Output of a DFT surrogate (not calculations)

When Ti5Si3 (I4/mcm) is calculated with ML-PBEsol + spin-orbit coupling, the phonon-limited resistivity at 300 K is 79 μΩ cm.
When tetragonal BaNi2P4 is calculated with ML-PBEsol, the phonon-limited resistivity at 300 K is 34.6 μΩ cm.
We ran ML-r2SCAN on WMnBa2 (P63/mmc) and found that its phonon-limited resistivity at 300 K is 76 μΩ cm.
When GdHg3 (P63/mmc) is calculated with ML-r2SCAN, the phonon-limited resistivity at 300 K is 35.9 μΩ cm.
We ran ML-r2SCAN on SrRh3B2 (P6/mmm) and found that its phonon-limited resistivity at 300 K is 11.2 μΩ cm.
We ran ML-PBEsol + spin-orbit coupling on SrCe (Cmcm) and found that its phonon-limited resistivity at 300 K is 102 μΩ cm.
When La2MgSc3Cu6Rh5 (P4/mbm) is calculated with ML-r2SCAN, the phonon-limited resistivity at 300 K is 28.0 μΩ cm.
We ran ML-r2SCAN on NaCu2 (C2/m) and found that its phonon-limited resistivity at 300 K is 6.7 μΩ cm.
We ran ML-PBEsol on YSn4Zn6 (P-6m2) and found that its phonon-limited resistivity at 300 K is 37.2 μΩ cm.
We ran ML-r2SCAN on CaSc3Se2S2 (Imma) and found that its phonon-limited resistivity at 300 K is 45.1 μΩ cm.
When Zr7PaN8 (Fm-3m) is calculated with ML-PBEsol + spin-orbit coupling, the phonon-limited resistivity at 300 K is 17.1 μΩ cm.
When FeMoTc2 (Fm-3m) is calculated with ML-r2SCAN, the phonon-limited resistivity at 300 K is 22.1 μΩ cm.